Machine-learning estimates, not calculations

formula; functional; remark; work of separation [J/m²]
hcp thallium(0001)/cubic Ta3Al2C(100) stack; ML-predicted r2SCAN+rVV10; -; 1.9
cubic LaPt2(110)/hexagonal Zr5Si3(10-10) stack; ML-predicted r2SCAN+rVV10; -; 3.97
rhombohedral SmSI(0001)/tetragonal barium tritelluride (101) stack; ML-predicted r2SCAN+rVV10; -; 0.25
tetragonal Ca4As2O(101)/cubic germanium(111) stack; ML-predicted r2SCAN+rVV10; -; 1.26
Pbcn V2C(110) on C2/c LiTa3O8(110); ML-predicted r2SCAN+rVV10; this method failed a lab check: work of separation; 2.73
F-43m BP(100) on Fm-3m PbTe(100); ML-predicted r2SCAN+rVV10; -; 1.55
orthorhombic dicobalt silicide (101)/bcc vanadium(110) stack; ML-predicted r2SCAN+rVV10; -; 5.62
calcium(001) on top of C-terminated ζ-Fe2N-structured ditungsten carbide (110); ML-predicted r2SCAN+rVV10; this method has passed no lab check, and failed one on pairs that react; 2.65